Predictions of a model fitted to DFT for possibly hypothetical materials:

With ML-GGA-PBEsol, we obtain for the (1 0 1) facet of Zr₄GaGe [P4/mcc, no. 124] a surface energy of 2.01 J/m2.

Calculations on As_{Te} in InGeTe₃ [R-3, no. 148] (in the growth regime where the defect forms most readily) with ML-r2SCAN+rVV10 with HSE06 band edges (remark: further charges may be stable) yield a formation energy with Fermi level in mid gap of 0.77 eV.

With ML-r2SCAN+rVV10, we obtain for the Bi(01-12)–1L-GaTe interface a unrelaxed work of separation of 0.28 J/m².

Calculations on rock-salt TbN(100) grown on antifluorite Na₂O(110) with ML-r2SCAN+rVV10 (remark: this method failed a lab check) yield a work of separation of 0.87 J/m².

Calculations on the (100) surface of LaCoAl5 [P4/mmm] with ML-r2SCAN meta-GGA yield a work function of 3.94 eV.

With ML-r2SCAN, from the Fermi surface, we obtain for SAl₂Si [P4/mmm, no. 123] a mean plasma frequency of 4.83 eV.

With an ML model of the study of adsorption in HSE06 (starting from r2SCAN's structures), we obtain for the (0 0 1) facet of Si₃Te [I-4, no. 82] an adsorption energy of S by HSE06 of -1.06 eV.

With ML-r2SCAN meta-GGA, we obtain for Mg2InBi3 [Cmmm] a plasma frequency of 6.49 eV.

Calculations on neutral V_{S} in WSeS [P-3m1, no. 164] (S-rich limit) with ML-r2SCAN+rVV10 yield a defect formation energy of 3.54 eV.

With ML-r2SCAN meta-GGA, we obtain for a solid solution of sulfur in tungsten at a temperature of 800 K a free energy of segregation to grain boundaries of -2.89 eV.

Calculations on amorphous Zn42H58 at 2.086 g/cm³ with ML-r2SCAN+rVV10 (remark: a learned potential made the glass) yield a Young's modulus of 95 GPa.

Calculations on the WSi₂(110)–1L-BiOI interface with ML-r2SCAN+rVV10 with HSE06 band edges (remark: this method failed a lab check) yield an electron barrier of -0.58 eV.

Calculations on a hexagonal Ho(10-10) contact to orthorhombic Sc₂Se₃(001) with ML-r2SCAN+rVV10 with HSE06 band edges (remark: this method failed a lab check; 4f levels left out) yield an electron barrier of 0.09 eV.

With ML-r2SCAN+rVV10, we obtain for amorphous GaGeP (atomic ratio Ga:Ge:P = 75:6:19) (remark: a learned potential made the glass) a Young's modulus of 82 GPa.

Calculations on LaAl0.5Ga0.5O3/KNbO3 on SrTiO3(001) with an ML model of a dielectric-dependent hybrid+SOC (remark: this method failed a lab check) yield an electron barrier from the first layer into the second of -2.78 eV.

With ML-r2SCAN+rVV10, we obtain for hcp Lu(10-10) grown on monoclinic Sr₂Ru₃O₁₀(110) (remark: this method failed a lab check) a work of separation of 6.85 J/m².

Calculations on amorphous Ba₄₂.₉Zr₄.₈O₅₂.₄ with ML-r2SCAN meta-GGA (remark: a learned potential made the glass) yield a static dielectric constant of 17.9.

With ML-r2SCAN+rVV10 with HSE06 band edges, we obtain for tetragonal CaHCl(001)/trigonal SiO₂(10-10) a valence offset (film less substrate) of 2.26 eV.

Calculations on the CoSi₂(111)–1L-Bi₂Se₃ interface with ML-r2SCAN+rVV10 with HSE06 band edges (remark: this method failed a lab check) yield an electron barrier of -0.55 eV.

Calculations on MgFe₃Ni₃P₄ [P-6m2, no. 187] with ML-r2SCAN meta-GGA yield an energy of formation of -0.49 eV/atom.

Calculations on amorphous LaH (atomic ratio La:H = 95:5, ρ = 2.188 g/cm³) with ML-r2SCAN+rVV10 (remark: a learned potential made the glass) yield a formation energy of 0.04 eV/atom.

With ML-r2SCAN meta-GGA, we obtain for the (1 1 0) facet of Hf₆Rh₇Al₁₆ [Fm-3m, no. 225] a surface energy of 1.93 J/m2.

With ML-r2SCAN meta-GGA, we obtain for Th₃PN₃ [R-3, no. 148] a mean electron mass of 0.55 m_e.

Calculations on Ac₃La₃C₂N₄ [P-3m1, no. 164] with ML-G0W0 with spin-orbit coupling yield a predicted band gap of 0.43 eV.